Estimated by a model fitted to DFT

We ran ML-predicted HSE06 on B on Hf's site next to C on O's site in HfO2 in Pca21 (remark: shallow levels aren't counted) and found that its (+5/+3) level measured from the valence band maximum is 2.37 eV.

When a complex of Mo on the Al sublattice and an extra Co atom between lattice sites at nearest-neighbour separation in α-Al2O3 is calculated with estimated HSE06, the pair binding energy for a Fermi level at mid-gap is 0.31 eV.

When a nearest-neighbor pair of a Ga_Zr substitution and As substituting for Zr in HfZrO4 in Pc (an ordered alloy) is calculated with ML-estimated HSE06, the binding energy of the -4 complex is -0.01 eV.

When a single Cu atom replacing Zr next to Ga occupying one Zr site in ZrSiO4 in I41/amd is calculated with ML-predicted HSE06 (remark: shallow levels aren't counted), the -1/-2 level, VBM-referenced is 1.27 eV.

We ran estimated r2SCAN on the +2 state of C_O–V_O pair in In2O3 (bixbyite) and found that its rate-limiting migration barrier is 1.79 eV.

When Ge on Si's site next to Mg on Si's site in hafnon (HfSiO4) is calculated with ML-predicted HSE06, the binding energy associated with Ge_Si(-2) + Mg_Si(-2) → Ge_Si–Mg_Si(-4) is -1.08 eV.

We ran ML-predicted HSE06 on As on Ge's site next to interstitial Cr in diamond-cubic Ge in Fd-3m and found that its fixed-charge binding energy (q = 0) is 0.26 eV.

When the Ag_Al-Br_N pair in wurtzite AlN is calculated with ML-estimated HSE06, the binding energy (attraction positive) for Ag_Al(0) + Br_N(+2) → Ag_Al–Br_N(+2) is 0.94 eV.

When the C_Si substitutional defect immediately neighbouring the Se_Si substitutional defect in 4H-SiC in P63mc is calculated with estimated HSE06 (remark: shallow levels aren't counted), the thermodynamic +2/+1 level above the valence band is 1.66 eV.

We ran ML-predicted HSE06 on an empty Ga lattice site in the first coordination shell of an interstitial K atom in monoclinic Ga2O3 (remark: shallow levels aren't counted) and found that its transition level above valence band (-1/-2) is 1.83 eV.

We ran ML-predicted HSE06 on the 1NN complex of interstitial C with P at a site normally held by In in zinc-blende InP in F-43m and found that its E_B (neutral) is 2.27 eV.

We ran ML-estimated r2SCAN on Y(Be) diffusing via V(Be) in the -1 charge state in BeO (wurtzite) and found that its long-range migration barrier is 2.48 eV.

We ran ML-predicted r2SCAN on Al in interstitial configuration, q = +1 in ZnTe in F-43m (zinc-blende) and found that its activation energy for migration is 1.01 eV.

When the La interstitial carrying total charge +3 in YF3 in Pnma (orthorhombic) is calculated with ML-estimated r2SCAN, the migration enthalpy is 1.98 eV.

We ran surrogate HSE06 on N replacing a S atom next to Si in place of one Mo atom in bulk 2H-MoS2 and found that its binding energy (positive if they attract) (between neutral defects) is 0.24 eV.

We ran surrogate HSE06 on Co_i with charge +2 in Sc2O3 in Ia-3 (bixbyite) and found that its long-range migration barrier is 1.33 eV.

We ran ML-estimated HSE06 on an interstitial Be atom next to the Pd_Si substitutional defect in silicon and found that its charge-neutral pair binding energy is 1.17 eV.

We ran estimated HSE06 on Si substituting for Ga adjacent to interstitial O in wurtzite GaN and found that its pair binding energy at total charge +1 is 0.29 eV.

We ran estimated HSE06 on Ge on Si's site next to a vacancy of Si in Si2N2O in Cmc21 and found that its binding energy (positive if they attract) (Ge_Si(0) + v_Si(+1) → Ge_Si–v_Si(+1)) is 0.33 eV.

We ran ML-predicted r2SCAN on O migration by the vacancy mechanism in TiN in Fm-3m (rock-salt, on Ti's site, paired with a vacancy of Ti) and found that its rate-limiting migration barrier is 4.12 eV.

We ran ML-HSE06 on a nearest-neighbor pair of the La vacancy and a C_La substitution in rhombohedral perovskite LaAlO3 and found that its energy gain upon C_La(+1) + v_La(-1) → C_La–v_La(0) is 1.46 eV.

We ran ML-r2SCAN on Mn_i in charge state +4 in GeO2 in P42/mnm (rutile) and found that its migration barrier is 1.32 eV.

When a nearest-neighbor pair of interstitial Mn and Ba at a Cu site in Cu2O in Pn-3m is calculated with ML-estimated HSE06, the binding energy (positive if they attract) (between neutral defects) is 0.66 eV.

When interstitial Mn and Be at a site normally held by Zn on neighbouring sites in zinc-blende ZnS is calculated with surrogate HSE06 (remark: shallow levels aren't counted), the energy of the +2/+1 transition above the valence band top is 1.04 eV.

We ran ML-estimated HSE06 on substitutional Mn on the Mg sublattice paired with substitutional N on the O sublattice in MgO in Fm-3m and found that its reaction energy gain for Mn_Mg(+1) + N_O(0) → Mn_Mg–N_O(+1) is 1.58 eV.

We ran ML-estimated HSE06 on Br interstitial, q = +1 in CdTe in F-43m (zinc-blende) and found that its rate-limiting migration barrier is 0.68 eV.

We ran estimated HSE06 on a Ge atom occupying a C site next to a Fe_i interstitial in C in Fd-3m (remark: shallow levels aren't counted) and found that its (+2/+1) level measured from the valence band maximum is 0.85 eV.

We ran ML-HSE06 on the Ga_Ge-Mn_i pair in zinc-blende SiGe in F-43m (an ordered alloy) (remark: shallow levels aren't counted) and found that its +1/0 level relative to the VBM is 0.59 eV.

When a Nb atom occupying a Ga site paired with interstitial Cu in zinc-blende GaP is calculated with ML-estimated HSE06 (remark: shallow levels aren't counted), the +2/+1 transition level relative to the CBM (downward) is 1.63 eV.

We ran estimated r2SCAN on vacancy-assisted K on Y sites (with V_Y) with charge -5 in bixbyite Y2O3 and found that its migration enthalpy is 2.51 eV.

We ran ML-estimated HSE06 on an empty Ti lattice site directly beside B at a site normally held by Ti in tetragonal SrTiO3 (remark: shallow levels aren't counted) and found that its thermodynamic 0/-1 level above the valence band is 0.81 eV.

When Re substituting for Si as a nearest neighbour of Lu occupying one Si site in α-quartz SiO2 in P3221 is calculated with ML-estimated HSE06 (remark: shallow levels aren't counted), the transition level above valence band (-1/-2) is 7.07 eV.